# Approximate values from a learned model (not first-principles results)

compound, symmetry, method, WF [eV]
(001) orthorhombic TiNbAs surface, Cmcm, ML-r2SCAN+rVV10, 3.84
(403̄) monoclinic YFeAl₁₁ surface, C2/m, ML-r2SCAN, 4.13